At the ML-HSE06 + SOC level, GaAsSb (31.25% Sb)/InP on a (001) GaAs$_{0.5}$P$_{0.5}$ substrate (remark: this method failed a lab check) shows a conduction band offset ΔE$_{c}$ (positive if lower in the first layer) of -0.3 eV.
According to ML-HSE06 + SOC, ZnCdS (37.5% Zn)/AlGaAs (68.75% Al) on a (001) GaAs$_{0.875}$P$_{0.125}$ substrate (remark: this method failed a lab check) has a conduction band offset ΔE$_{c}$ (positive if lower in the first layer) of 0.7 eV.